At the ML-r2SCAN shifted to the HSE06 gap level, NaIrS2 (space group #166) shows a refractive index along the c axis at 589 nm of 2.7. According to ML-r2SCAN+rVV10 shifted to the HSE06 gap, Na2S (space group #164) has a refractive index along the c axis at 589 nm of 1.9. At the ML-r2SCAN+rVV10 shifted to the HSE06 gap level, C6H12Cl4Hg2Li4 (space group #70) shows a refractive index along the c axis at 589 nm of 1.8. According to ML-r2SCAN+rVV10 shifted to the HSE06 gap, Rb2ReHCl5 (space group #107) has a refractive index along the c axis at 589 nm of 1.9.